Estimates for ideal, clean interfaces

surrogate r2SCAN+rVV10 gives the orthorhombic Cr3C2(001)/orthorhombic Ba3GeO(010) interface (remark: this method failed a lab check: work of separation) a work of separation of 1.44 J/m².
surrogate r2SCAN+rVV10 gives Fe(110) in contact with BeO(11−20) (remark: this method failed a lab check: a work of adhesion's change between two substrates) a work of separation of 1.18 J/m².